{"compound": "NaCrZrTe4", "space_group": "No. 24", "system": "for T = 300 K", "method": "ML-DFT-r2SCAN", "isotope-pure lattice thermal conductivity (LTC) [W m-1 K-1]": 1.01}
{"compound": "CaMn2Bi2", "space_group": "No. 164", "system": "for T = 300 K", "method": "ML-r²SCAN+rVV10", "isotope-pure lattice thermal conductivity (LTC) [W m-1 K-1]": 4.6}
{"compound": "Te2NpMoO6", "space_group": "No. 146", "system": "for T = 300 K", "method": "ML-r²SCAN+U", "isotope-pure lattice thermal conductivity (LTC) [W m-1 K-1]": 3.5}
{"compound": "Sr8Hf11As7N13", "space_group": "No. 167", "system": "for T = 300 K", "method": "ML-DFT-r2SCAN", "isotope-pure lattice thermal conductivity (LTC) [W m-1 K-1]": 4.0}